# Values estimated by a neural network for possibly hypothetical materials (not first-principles results)

LaYO₃/LaLu₀.₅In₀.₅O₃ heterojunction, pseudomorphic on BaSnO₃(001) | an ML model of a dielectric-dependent hybrid + spin-orbit coupling (remark: this method failed a lab check) | conduction band offset (LaIn₀.₅Lu₀.₅O₃ relative to LaYO₃) -0.70 eV
As₄La₂SrU₄ [Pmmm] | ML-r2SCAN | predicted energy band gap 0.00 eV
AsPb(112̄4) surface [P6₃/mmc] | ML-r2SCAN+rVV10 | surface energy per unit area 0.46 J/m2
AlNaO₂ [Pbca] | ML-HSE06 | predicted energy band gap 5.75 eV
O₁₅Sr₅Ta₄(0001) surface [P3̄m1] | ML-LDA | ionization potential 5.40 eV
Be₂CaH₁₀Rb₂Si₂(101̄) surface [P1̄] | ML-r2SCAN | ionization potential 3.95 eV
Ce₂CoSb₄ [P4̄m2] | ML-r2SCAN+rVV10 | formation energy -0.80 eV atom⁻¹
melt-quenched amorphous Y₀.₇₇Al₀.₂₃O₁.₅ | ML-r2SCAN with HSE06's shift (remark: a learned potential made the glass; this method failed a lab check) | predicted Tauc band gap 5.40 eV
β-In₀.₂₅Al₀.₇₅GaO₃/β-Ga₁.₂₅Al₀.₇₅O₃ heterojunction, pseudomorphic on β-Al₁.₂₅Ga₀.₇₅O₃(010) | an ML model of a dielectric-dependent hybrid + spin-orbit coupling (remark: this method failed a lab check) | valence band offset (β-Al₀.₇₅In₀.₂₅GaO₃ relative to β-Al₀.₇₅Ga₁.₂₅O₃) 0.05 eV
amorphous Nb64Mo17Hf13Zr6 oxide | ML-r2SCAN with HSE06's shift (remark: a learned potential made the glass; this method failed a lab check) | predicted Tauc band gap 4.07 eV
LaNNiZn [P4/nmm] | ML-r2SCAN | bulk modulus B 116 GPa
melt-quenched amorphous W₀.₄₃Hf₀.₃₉Si₀.₁₈O₂.₄₃ | ML-r2SCAN+rVV10 (remark: a learned potential made the glass) | energy of formation ΔE_f -2.83 eV atom⁻¹
melt-quenched amorphous Zr₀.₇₄Ge₀.₁₈W₀.₀₈O₂.₀₈ | ML-r2SCAN+rVV10 (remark: a learned potential made the glass) | energy of formation ΔE_f -3.16 eV atom⁻¹
Si0.59375Ge0.40625/Si on Si0.625Ge0.375(001) | ML-HSE06 + spin-orbit coupling (remark: this method failed a lab check) | conduction band offset (Si relative to Si₀.₅₉₃₇₅Ge₀.₄₀₆₂₅) -0.35 eV
Au(111) on SrMoO4(112) (scheelite structure) | ML-r2SCAN+rVV10 with HSE06 band edges | electron injection barrier 1.89 eV
Al₆Au₃Cu₂Mg₁₉Zn [Amm2] | ML-r2SCAN | plasma frequency 4.38 eV
Ge₄Ni₁₅Ta [Pm] | ML-r2SCAN | formation energy -0.22 eV atom⁻¹
AlTiW₂(110) surface [Fm3̄m] | ML-r2SCAN | work function Φ 4.54 eV
LuO₃Sc [Pnma] | ML-r2SCAN (remark: without LO-TO splitting) | highest optical phonon frequency at Γ 673 cm⁻¹
Hg₇In₃₂Se₂₄W [P1] | ML-r2SCAN+rVV10 | formation energy -0.38 eV atom⁻¹
Ba(OCN)I [Pnma], Cl on O's site | ML-r2SCAN with HSE06 band edges (remark: further charges may be stable) | E(1+/0) - E_VBM 2.58 eV
Cr [Im3̄m], single yttrium impurity atom | ML-r2SCAN | solution enthalpy referenced to the pure solute element 3.23 eV
HfO₂ (010) [Pbca] deposited on NaTlO₂ (101̄4) | ML-r2SCAN+rVV10 with HSE06 band edges | valence band offset (HfO₂ relative to NaTlO₂) -0.06 eV
Ni₃O₅Si [C2/m] | ML-r2SCAN | predicted energy band gap 1.90 eV
body-centered tetragonal In, single platinum impurity atom | ML-r2SCAN | solution enthalpy referenced to the pure solute element -0.41 eV
ordered Mg₀.₅Zn₀.₅Se [Cm], point defect Al(Mg), in the growth environment that most promotes this defect | ML-r2SCAN+rVV10 with HSE06 band edges (remark: further charges may be stable) | ΔH_f (E_F = E_VBM + E_g/2) -0.39 eV
InGaP₂ (112) [zincblende (110)] deposited on CdZnTe₂ (100) [zincblende (110)] | ML-r2SCAN+rVV10 with HSE06 band edges | valence band offset (InGaP₂ relative to CdZnTe₂) -0.08 eV
BaH19C14O7 [P-1] | ML-HSE06 | predicted energy band gap 4.34 eV
amorphous SiO2/HfO2 with an oxide layer of 50% V and 50% Mg | ML-r2SCAN (remark: a learned potential made the glass; this method failed a lab check; the HfO2 is largely crystalline) | gate threshold voltage shift -0.206 V
single-layer WS₂ supported on Sb (0001) | ML-r2SCAN+rVV10 with HSE06 band edges (remark: this method failed a lab check) | electron injection barrier 0.40 eV
BaTiO₃/Ag₀.₅K₀.₅NbO₃ heterojunction, pseudomorphic on NaTaO₃(001) | an ML model of a dielectric-dependent hybrid + spin-orbit coupling (remark: this method failed a lab check) | conduction band offset (K₀.₅Ag₀.₅NbO₃ relative to BaTiO₃) -0.49 eV
amorphous Ge19As12S69 | ML-r2SCAN+rVV10 (remark: a learned potential made the glass) | energy of formation ΔE_f -0.17 eV atom⁻¹